Output of a DFT surrogate for known or invented materials (not simulated directly):

[ML-r²SCAN+rVV10] stack of two OsTeO3 monolayers (remark: this method failed a lab check): work of separation = 0.50 J/m²